Surrogate-model predictions for possibly hypothetical materials (not calculations):

According to ML-r²SCAN, a pair of Co_Sn and Sn_Co antisite defects in Co21Sn2Al6 [Fm-3m] (charge: 0) has a ΔE for site exchange of a nearby atom pair of 0.1 eV.
According to ML-r²SCAN, a pair of Mg_Sr and Sr_Mg antisite defects in Mg2RuSr [P6_3/mmc] (charge: 0) has a ΔE for site exchange of a nearby atom pair of 1.3 eV.
According to ML-r²SCAN, a pair of Ca_La and La_Ca antisite defects in CaLa5C6 [C2/m] (charge: 0) has a ΔE for site exchange of a nearby atom pair of 0.1 eV.
At the ML-r²SCAN level, the Bi–V exchange defect in Ba2BiVO6 [C2/m] (charge: 0) shows a ΔE for site exchange of a nearby atom pair of 1.6 eV.
According to ML-r²SCAN, Co and Ni on each other's sites in NiCo2S4 [Fd-3m] (charge: 0) has a ΔE for site exchange of a nearby atom pair of 0.2 eV.
At the ML-r²SCAN level, a pair of Ni_Zr and Zr_Ni antisite defects in Zr3Ni2Ga3 [P6_3/mcm] (charge: 0) shows a ΔE for site exchange of a nearby atom pair of 2.4 eV.
At the ML-r²SCAN level, a pair of N_W and W_N antisite defects in Zr15WN16 [Cmmm] (charge: 0) shows a ΔE for site exchange of a nearby atom pair of 5.3 eV.
At the ML-r²SCAN level, a pair of Sb_In and In_Sb antisite defects in SbIn [F-43m] (charge: 0) shows a ΔE for site exchange of a nearby atom pair of 1.9 eV.